Estimates, from a fitted model

Columns: ML-estimated thermal conductivity [W/(cm K)]; ML-estimated compression modulus [GPa]
HfNiSe3 | 0.024 51
IF3 | 0.011 13.5
Ti2Te15Rh15 | 0.068 113
Na2Ge4Pb2O11 | 0.021 66
YErYbLuSi3.92Ge0.08O14 | 0.039 154
LaVS4 | 0.014 52
SnBr3 | 0.0063 11.1
LaTi2TlS6 | 0.0064 42.2
NaF0.97Cl0.03 | 0.12 46.0
orthorhombic CuI4Na2 (Cmce) | 0.0059 14.3
CrSiS3 | 0.028 40.4
EuP6Si10 | 0.061 77
MnSbS3 | 0.015 35.9
CsYbF4 (I41/a) | 0.017 39.3
Cu3NbS3.61Se0.39 | 0.030 44.5
AsI5 | 0.0064 9.0
Cu3PS1.22Se2.78 | 0.015 78
NbSN (P21/c) | 0.09 190
Cu3Si2W2I2O12 | 0.017 54
TaDySc2O7 | 0.014 170
LiY0.97Dy0.03F4 | 0.053 81
Zn3N1.99C0.01 | 0.069 148
GdSbTe | 0.09 64
Cr7S8 | 0.035 82